crystal	symmetry	method	remark	top zone-centre optical mode [1/cm]
Ca4Au2O9	P-3c1	ML-r2SCAN	without LO-TO splitting	648